| formula | symmetry | case | functional | result |
|---|---|---|---|---|
| BaLiSb | P6₃/mmc | temperature: 300 | ML-r2SCAN+rVV10 | isotropic average of the lattice thermal conductivity tensor at room temperature without isotopic disorder (phonon Boltzmann equation, r2SCAN meta-GGA) 3.7 W/mK |
| LiSi₂As₃ | Cc | temperature: 300 K | ML-r2SCAN+rVV10 | isotopically pure lattice thermal conductivity 13.9 W/mK |
| mullite-type Al₅O₉B | - | - | ML-r²SCAN | isotropic average of the lattice thermal conductivity tensor at room temperature without isotopic disorder (phonon Boltzmann equation, r2SCAN meta-GGA) 9.8 W/mK |
| MgGa2As2Se5S4 | P21/c | - | ML-r²SCAN | isotropic average of the lattice thermal conductivity tensor at room temperature without isotopic disorder (phonon Boltzmann equation, r2SCAN meta-GGA) 1.40 W/mK |
| Be2B2O5 | P21 | at 300 K | ML-r²SCAN | isotopically pure lattice thermal conductivity 79 W/mK |
| ReCoLiSb₂O₈ | P2₁/c | temperature: 300 K | ML-r²SCAN | isotopically pure lattice thermal conductivity 2.18 W/mK |
| TlGa25SbAs25 | P1 | - | ML-r²SCAN | isotropic average of the lattice thermal conductivity tensor at room temperature without isotopic disorder (phonon Boltzmann equation, r2SCAN meta-GGA) 14.2 W/mK |
| Li₂Sc₂VAsPd₃O₁₂ | P1̄ | temperature: 300 K | ML-r²SCAN | isotopically pure lattice thermal conductivity 6.4 W/mK |
| Zr₃Ca₄O₁₀ | R3 | temperature: 300 K | ML-r²SCAN | isotopically pure lattice thermal conductivity 3.4 W/mK |
| SnY₂S₅ | C2/m | temperature: 300 | ML-r²SCAN | isotropic average of the lattice thermal conductivity tensor at room temperature without isotopic disorder (phonon Boltzmann equation, r2SCAN meta-GGA) 3.4 W/mK |
| Zn2GeTe4 | I-4 | at 300 K | ML-r2SCAN+rVV10 | isotopically pure lattice thermal conductivity 5.2 W/mK |
| ZnCa₂As₂ | Cmc2₁ | - | ML-r2SCAN+rVV10 | isotropic average of the lattice thermal conductivity tensor at room temperature without isotopic disorder (phonon Boltzmann equation, r2SCAN meta-GGA) 2.59 W/mK |
| Ge₂S₃ | Pnma | temperature: 300 K | ML-r²SCAN | isotopically pure lattice thermal conductivity 3.05 W/mK |
| InMnTeO₆ | P312 | temperature: 300 K | ML-r2SCAN+U | isotopically pure lattice thermal conductivity 9.8 W/mK |
| In₂GeTe | I4̄2d | temperature: 300 | ML-r²SCAN | isotropic average of the lattice thermal conductivity tensor at room temperature without isotopic disorder (phonon Boltzmann equation, r2SCAN meta-GGA) 5.7 W/mK |
| CsTa(AsO4)2 | C2/m | at 300 K | ML-r²SCAN | isotopically pure lattice thermal conductivity 1.23 W/mK |